Surrogate-model predictions

TiO2 (I41/amd), vacancy-mediated Zn diffusion, anatase, on Ti's site, paired with a vacancy of Ti, charge -4 | ML-predicted HSE06 | diffusion barrier 2.27 eV
α-Al2O3, 1NN complex of substitutional As on the O site with the La_Al substitutional defect | ML-estimated HSE06 | neutral complex dissociation energy 0.54 eV
Si-I, Au_Si-Pt_Si complex | ML-HSE06 | fixed-charge binding energy (q = +1) 1.4 eV
HfSiO4 (I41/amd), arsenic replacing a silicon atom next to substitutional boron on the silicon sublattice | ML-estimated HSE06 | binding energy (Fermi level at the conduction band's bottom) -0.57 eV
AlN, interstitial Mn atom, q = 0, wurtzite | ML-predicted r2SCAN | migration enthalpy 1.31 eV
wurtzite GaN, Co_i interstitial next to a Na_i interstitial | estimated HSE06 | binding energy (positive if they attract) (Fermi level at the valence band's top) -0.86 eV
cubic GaAs, Zr on Ga's site next to interstitial Cr | ML-estimated HSE06 | binding energy (positive if they attract) (between neutral defects) 0.34 eV
β-SiC, first-neighbour pair formed by B substituting for C and a single Ni interstitial | ML-estimated HSE06 | binding energy (positive if they attract) (B_C(-1) + Ni_i(0) → B_C–Ni_i(-1)) 0.45 eV
HfO2 (P21/c), interstitial Fe diffusion, monoclinic, charge +1 | surrogate r2SCAN | energy barrier for diffusion (excluding formation) 2.92 eV
hexagonal GeO2, interstitial Be next to interstitial Fe | ML-predicted HSE06 (remark: shallow levels aren't counted) | energy of the +3/+2 transition above the valence band top 2.26 eV
InGaZnO4 (P2/m), nearest-neighbor pair of Zr on the In site and a Ba atom occupying an In site, an ordered alloy | ML-estimated HSE06 | defect-pair binding energy for Ba_In(+1) + Zr_In(+1) → Ba_In–Zr_In(+2) -0.01 eV
ZrO2, interstitial W atom, q = +1, monoclinic | ML-predicted r2SCAN | migration barrier 2.85 eV